Estimated by a model fitted to DFT

{"compound": "Sb2TeSe2(0001) grown on AgInS2(110)", "method": "surrogate r2SCAN+rVV10", "work of interfacial separation [J/m^2]": 0.27}
{"compound": "R-3c LaAlO3(11-20) on R3c BiFeO3(11-20)", "method": "surrogate r2SCAN+rVV10", "work of interfacial separation [J/m^2]": 3.7}
{"compound": "Sb(0001) grown on Ag(110)", "method": "surrogate r2SCAN+rVV10", "work of interfacial separation [J/m^2]": 1.01}
{"compound": "YB2(10-11) grown on MoSe2(0001)", "method": "surrogate r2SCAN+rVV10", "remark": "this method failed a lab check: work of separation", "work of interfacial separation [J/m^2]": 0.83}
{"compound": "Ti2N(110) grown on ZnF2(110)", "method": "surrogate r2SCAN+rVV10", "remark": "this method failed a lab check: work of separation", "work of interfacial separation [J/m^2]": 2.42}
{"compound": "P42/n Zr3Si(100) on Pm-3m TbMg(110)", "method": "surrogate r2SCAN+rVV10", "work of interfacial separation [J/m^2]": 2.23}
{"compound": "Ir(001) bonded to diamond-structured C(110)", "method": "surrogate r2SCAN+rVV10", "remark": "this method failed its lab check", "work of separation (WoS) [J/m^2]": 4.91}
{"compound": "Pm-3m BaSnO3(100) on P42/ncm AuBr(001)", "method": "surrogate r2SCAN+rVV10", "work of interfacial separation [J/m^2]": 0.38}
{"compound": "NbPd3(001) grown on NbGe2(10-11)", "method": "surrogate r2SCAN+rVV10", "work of interfacial separation [J/m^2]": 3.64}
{"compound": "K(100) grown on YTaO4(001)", "method": "surrogate r2SCAN+rVV10", "remark": "this method failed a lab check: work of separation", "work of interfacial separation [J/m^2]": 0.57}
{"compound": "Ti6Ge5(110) grown on TiSe(10-10)", "method": "surrogate r2SCAN+rVV10", "work of interfacial separation [J/m^2]": 1.74}
{"compound": "Cu(100) grown on MgGeN2(120)", "method": "surrogate r2SCAN+rVV10", "remark": "this method failed a lab check: work of separation", "work of interfacial separation [J/m^2]": 2.18}
{"compound": "DyH2(111) grown on Pd3Sn(111)", "method": "surrogate r2SCAN+rVV10", "work of interfacial separation [J/m^2]": 2.33}
{"compound": "Ir(111) bonded to Ti-terminated Ti2SnC(0001)", "method": "surrogate r2SCAN+rVV10", "remark": "this method has passed no lab check, and failed one on pairs that react", "work of separation (WoS) [J/m^2]": 6.08}
{"compound": "Ti3AlC(111) grown on SrCaGe(100)", "method": "surrogate r2SCAN+rVV10", "remark": "this method failed a lab check: work of separation", "work of interfacial separation [J/m^2]": 1.66}
{"compound": "VNi3(112) grown on V6C5(0001)", "method": "surrogate r2SCAN+rVV10", "work of interfacial separation [J/m^2]": 5.64}